Calculated results with some random noise added

formula; symmetry; case; functional; remark; result
θ-Al2O3; -; nearest-neighbor pair of N on the O site and Hf replacing an Al atom; approximate HSE06; -; fixed-charge binding energy for Hf_Al(+1) + N_O(+1) → Hf_Al–N_O(+2) -0.62 eV
4H-SiC; -; Cl_C-P_C pair; approximate HSE06; -; +2/+1 thermodynamic level (from VBM) 2.32 eV
alpha-quartz SiO2; P3221; nearest-neighbor pair of a Cu_i interstitial and C at an O site; approximate HSE06; -; binding energy associated with C_O(-2) + Cu_i(+1) → C_O–Cu_i(-1) 3.02 eV
HfZrO4; Pc; Al-on-Zr substitution and substitutional Ga on the Hf site side by side, an ordered alloy; approximate HSE06; the host may rearrange around Al_Zr–Ga_Hf(0); binding energy associated with Al_Zr(0) + Ga_Hf(0) → Al_Zr–Ga_Hf(0) 0.75 eV
wurtzite AlN; P63mc; B-on-Al substitution immediately neighbouring Be on the Al sublattice; approximate HSE06; -; 0/-1 thermodynamic level below the CBM 3.46 eV
β-Si3N4; -; C_N-P_Si pair; approximate HSE06; "some electrons of C_N–P_Si(-4) may be the host's own; C_N–P_Si(-4) may not be converged; some electrons of P_Si(-3) may be the host's own"; binding energy (positive if they attract) (Fermi level at the conduction band's bottom) -1.24 eV
m-HfO2; -; Sc occupying one Hf site in the first coordination shell of one Ta atom in place of a host Hf atom; approximate HSE06; -; binding energy associated with Sc_Hf(0) + Ta_Hf(+1) → Sc_Hf–Ta_Hf(+1) -0.29 eV
silicon; -; He on interstitial sites [0]; approximate r2SCAN; -; migration energy (in all three dimensions) 0.81 eV
monoclinic ZrO2; -; La replacing a Zr atom paired with Si on the Zr site; approximate HSE06; the host may rearrange around La_Zr–Si_Zr(+1); complex binding energy for total charge +1 0.88 eV
rutile GeO2; P42/mnm; V_Ge-V_O pair; approximate HSE06; "v_Ge–v_O can rearrange into a lower defect; v_Ge can rearrange into a lower defect"; equilibrium binding energy at mid-gap 4.44 eV
germanium; -; Mn interstitial in charge state +1, unpaired electrons: 4; approximate r2SCAN; At the lowest form or the saddle a carrier is only weakly bound, and spreads over much of the supercell; long-range migration barrier (in all three dimensions) 0.29 eV
anatase TiO2; I41/amd; Nb on the Ti sublattice with H at an interstitial site as its nearest neighbour; approximate HSE06; -; neutral binding energy 0.3 eV
beta-Ga2O3; C2/m; Sn-on-Ga substitution immediately neighbouring the Zn_Ga substitutional defect; approximate HSE06; -; transition level for +1/0 relative to the VBM 0.51 eV
MgO; Fm-3m; Sb_i carrying total charge +5, rock-salt; approximate r2SCAN; "1 of the search's elastic bands or relaxations gave no result, which could hide a lower path; In r2SCAN another form that isn't compact lies up to 0.5 eV below the one that the barrier counts from"; migration energy (in all three dimensions) 3.74 eV
zinc-blende GaAs; -; one Se atom in place of a host As atom paired with the N-on-As substitution at nearest-neighbour distance; approximate HSE06; -; charge-neutral pair binding energy -0.02 eV
InGaZnO4; P2/m; F on O's site next to Mg on Zn's site, an ordered alloy; approximate HSE06; -; association energy for F_O(+1) + Mg_Zn(0) → F_O–Mg_Zn(+1) 0.21 eV
cubic Y2O3; -; O vacancy; approximate HSE06; -; transition level below conduction band (0/-1) 0.56 eV
Al; Fm-3m; vacancy-mediated Si_Al (V_Al partner), fcc; approximate r2SCAN; -; migration barrier (in all three dimensions) 1.08 eV
hafnon (HfSiO4); -; complex of a vacant Si site and interstitial H; approximate HSE06; the host may rearrange around v_Si–H_i(0); ε(0/-3) referenced to the valence band edge 2.08 eV
2H-MoS2; P63/mmc; F substituting for S beside substitutional Cl on the S sublattice; approximate HSE06; -; energy gain upon Cl_S(0) + F_S(0) → Cl_S–F_S(0) 0.08 eV